Approximate values: calculated results with some random noise added.

For reference, the approximate DFT-r2SCAN solute-vacancy binding energy (positive if they attract) for V_Ir-mediated Sn_Ir diffusion in fcc Ir is about 0.4 eV.
[approximate DFT-r2SCAN] The solute-vacancy binding energy (positive if they attract) for V_Nb-mediated Cu_Nb diffusion in bcc Nb is about 0.32 eV.
Method: approximate DFT-r2SCAN; property: solute-vacancy binding energy (positive if they attract); structure: V_W-mediated Zn_W diffusion in bcc W; value: 0.34 eV.
For V_Mo-mediated Ru_Mo diffusion in bcc Mo, the solute-vacancy binding energy (positive if they attract) expected from approximate DFT-r2SCAN is 0.49 eV.
The solute-vacancy binding energy (positive if they attract) that approximate DFT-r2SCAN assigns to V_Rh-mediated Sn_Rh diffusion in fcc Rh is about 0.3 eV.
Going by approximate DFT-r2SCAN, the solute-vacancy binding energy (positive if they attract) for V_Ir-mediated Si_Ir diffusion in fcc Ir should be about 0.22 eV.
The approximate DFT-r2SCAN result for the solute-vacancy binding energy (positive if they attract) of V_Ru-mediated Ta_Ru diffusion in hcp Ru is about 0.14 eV.
The entry for V_Mo-mediated In_Mo diffusion in bcc Mo records the approximate DFT-r2SCAN solute-vacancy binding energy (positive if they attract) as about 0.61 eV.
For reference, the approximate DFT-r2SCAN solute-vacancy binding energy (positive if they attract) for Zr migration by the vacancy mechanism in Ta (Im-3m, bcc, on Ta's site, paired with a vacancy of Ta) is about 0.61 eV.
The approximate DFT-r2SCAN number for the solute-vacancy binding energy (positive if they attract) of Ge migration by the vacancy mechanism in Ni (Fm-3m, fcc, on Ni's site, paired with a vacancy of Ni) is about 0.35 eV.
The approximate DFT-r2SCAN result for the solute-vacancy binding energy (positive if they attract) of V_Ti-mediated Cu_Ti diffusion in hcp Ti is about 0.0 eV.
